CoIn₂ on a Si(110) substrate / ML-DFT-r2SCAN / interface energy: 0.6 J/m²
lead titanium oxide PbTiO₃ (R-3), (0001) slab / ML-r²SCAN+rVV10 / ionization potential: 4.8 eV
aluminum hafnium oxide AlHfO₃ (Immm) / ML-DFT-HSE06 / static dielectric constant: 15
MnLaPO (P4/nmm) / ML-DFT-HSE06 / electronic permittivity: 7.9
Cd₀.₀₆₂₅Zn₀.₉₃₇₅Se/Al₀.₀₆₂₅Ga₀.₉₃₇₅As₀.₆₂₅Sb₀.₃₇₅, (001) orientation, at the in-plane lattice constant of GaAs / ML-HSE06+SOC (remark: this method failed a lab check) / electron barrier from the first layer into the second: 0.1 eV
amorphous Cr93Zr7 oxynitride with 43% N / ML-r²SCAN+rVV10 (remark: a learned potential made the glass) / Young's modulus: 124 GPa
Ca2AlIrO5 (Cm) / ML-r²SCAN+U / mean electron effective mass: 0.9 electron masses
ordered Li₃Ta₀.₅Nb₀.₅Te₄ (P-4m2), F_Te defect / ML-DFT-HSE06 (remark: further charges may be stable) / transition level above valence band (+1/0): 1.1 eV